Q: What does ML-r2SCAN give for a-In14.9Hf13.4Al9O62.7 (remark: a learned potential made the glass)?
A: The static dielectric constant is 15.5.

Q: What does ML-r2SCAN give for a-La15.5P10.5B9Ba1.1O64 (remark: a learned potential made the glass)?
A: The static dielectric constant is 12.7.

Task: estimate the ML-r2SCAN result for amorphous Hf93Te7 oxide (remark: a learned potential made the glass).
Answer: static dielectric constant 19.1

Task: estimate the ML-r2SCAN result for a-Ta21.6Sc9.7O68.7 (remark: a learned potential made the glass).
Answer: static dielectric constant 19.2

Q: What does ML-r2SCAN give for amorphous Zn46Ta40Ni14 oxide (remark: a learned potential made the glass)?
A: The static dielectric constant is 16.5.

Task: estimate the ML-r2SCAN result for a-Lu29.8Mg12.8O57.4 (remark: a learned potential made the glass).
Answer: static dielectric constant 14.3

Task: estimate the ML-r2SCAN result for a-Si24Ta6.4P1.6O68 (remark: a learned potential made the glass).
Answer: static dielectric constant 5.45

Task: estimate the ML-r2SCAN result for a-B24.5W8.4Ga2.1O65 (remark: a learned potential made the glass).
Answer: static dielectric constant 5.56